# Values estimated by a neural network for real and hypothetical materials (not calculations)

When crystalline Pt3Al on top of ZrO2 is calculated with ML-r2SCAN (remark: a learned potential made the glass; this method failed a lab check), the effective work function is 4.84 eV. When a (1 1 1)-oriented surface of cubic Ge3Al [Pm-3m] is calculated with ML-RPBE, the adsorption energy of C by RPBE is 3.48 eV. When crystalline HfIrN2 on top of Al2O3 is calculated with ML-r2SCAN (remark: a learned potential made the glass), the unrelaxed work of separation is 1.37 J/m². When a (01-11)-oriented surface of trigonal ThAl2Si2 [P-3m1] is calculated with ML-PBEsol, the work function is 3.95 eV.